Output of a DFT surrogate for known or invented materials (not first-principles results).

ML-r²SCAN+rVV10 shifted to the HSE06 gap predicts that Pb3H4N3ORbS3 in P-1 has a birefringence at a wavelength of 589 nm of 0.40.

ML-r²SCAN+rVV10 shifted to the HSE06 gap predicts that triclinic In8KLi6RbTe16 in P-1 has a birefringence at a wavelength of 589 nm of 0.129.

ML-r²SCAN shifted to the HSE06 gap gives Nd3NiGaS7 in P63 a birefringence at a wavelength of 589 nm of 0.041.

ML-r²SCAN shifted to the HSE06 gap gives triclinic La2O6SiZn in P-1 a birefringence at a wavelength of 589 nm of 0.036.

ML-r²SCAN+rVV10 shifted to the HSE06 gap predicts that trigonal BiCs2SbSn2 in P3m1 has a birefringence at a wavelength of 589 nm of 0.91.

ML-r²SCAN shifted to the HSE06 gap with spin–orbit coupling gives rhombohedral Br8Ga2KLi in R3c a birefringence at a wavelength of 589 nm of 0.0096.

ML-r²SCAN+rVV10 shifted to the HSE06 gap predicts that triclinic C12H16LiW2O10 in P-1 has a birefringence at a wavelength of 589 nm of 0.32.

ML-r²SCAN+rVV10 shifted to the HSE06 gap gives Tl2AsH5 in Cmcm a birefringence at a wavelength of 589 nm of 0.57.

ML-r²SCAN shifted to the HSE06 gap gives orthorhombic GdH5Na2 in Cmcm a birefringence at a wavelength of 589 nm of 0.093.

ML-r²SCAN+U shifted to the HSE06 gap gives tetragonal Cl4F8Ga3KRb2 in P-4 a birefringence at a wavelength of 589 nm of 0.031.

ML-r²SCAN shifted to the HSE06 gap with spin–orbit coupling predicts that tetragonal Cu2GaPuSe4 in I-42m has a birefringence at a wavelength of 589 nm of 0.251.

ML-r²SCAN shifted to the HSE06 gap predicts that orthorhombic BaGa2O4 (barium gallate) in Imma has a birefringence at a wavelength of 589 nm of 0.025.

ML-r²SCAN shifted to the HSE06 gap predicts that rhombohedral IrLi7O6 in R3 has a birefringence at a wavelength of 589 nm of 0.69.

ML-r²SCAN+rVV10 shifted to the HSE06 gap gives triclinic Ga7InSe14Sn2 in P1 a birefringence at a wavelength of 589 nm of 0.103.

ML-r²SCAN+U shifted to the HSE06 gap gives triclinic La5O16Se4 in P1 a birefringence at a wavelength of 589 nm of 0.084.

ML-r²SCAN+rVV10 shifted to the HSE06 gap predicts that monoclinic C16H12MnN4O4 in C2/c has a birefringence at a wavelength of 589 nm of 0.36.

ML-r²SCAN shifted to the HSE06 gap with spin–orbit coupling gives monoclinic S3SbY in P21/m a birefringence at a wavelength of 589 nm of 0.55.

ML-r²SCAN+rVV10 shifted to the HSE06 gap gives triclinic F4Ge12H4I2O2 in P-1 a birefringence at a wavelength of 589 nm of 0.95.

ML-r²SCAN+U shifted to the HSE06 gap predicts that triclinic Ag4Hf4NO16W in P1 has a birefringence at a wavelength of 589 nm of 0.72.

ML-r²SCAN shifted to the HSE06 gap with spin–orbit coupling predicts that NaLiBi2C4O12 in C2/c has a birefringence at a wavelength of 589 nm of 0.212.

ML-r²SCAN+rVV10 shifted to the HSE06 gap predicts that triclinic AlGaSe2Te2Zn in P1 has a birefringence at a wavelength of 589 nm of 0.090.

ML-r²SCAN shifted to the HSE06 gap predicts that hexagonal F3Pb in P6322 has a birefringence at a wavelength of 589 nm of 0.060.

ML-r²SCAN+rVV10 shifted to the HSE06 gap gives Rb2KPuCl6 in P21/c a birefringence at a wavelength of 589 nm of 0.0077.

ML-r²SCAN+rVV10 shifted to the HSE06 gap gives monoclinic AgCuF10 in P21/c a birefringence at a wavelength of 589 nm of 0.77.

ML-r²SCAN+rVV10 shifted to the HSE06 gap gives rhombohedral Br2FLu in R3m a birefringence at a wavelength of 589 nm of 0.077.

ML-r²SCAN+rVV10 shifted to the HSE06 gap gives monoclinic Cl4F2RuTl2 in C2/m a birefringence at a wavelength of 589 nm of 0.225.

ML-r²SCAN+rVV10 shifted to the HSE06 gap gives orthorhombic GaISe in Pca21 a birefringence at a wavelength of 589 nm of 0.110.

ML-r²SCAN+rVV10 shifted to the HSE06 gap predicts that triclinic B5H6N10O in P-1 has a birefringence at a wavelength of 589 nm of 0.50.

ML-r²SCAN+U shifted to the HSE06 gap predicts that orthorhombic As2CaNiO9V in Pnma has a birefringence at a wavelength of 589 nm of 0.086.

ML-r²SCAN+U gives orthorhombic Cr4Nb2O9 in F222 a birefringence at a wavelength of 589 nm of 0.32.

ML-r²SCAN shifted to the HSE06 gap gives orthorhombic KPaPtS3 in Cmcm a birefringence at a wavelength of 589 nm of 1.38.

ML-r²SCAN shifted to the HSE06 gap predicts that triclinic BrClErLa4Se8Y in P-1 has a birefringence at a wavelength of 589 nm of 0.088.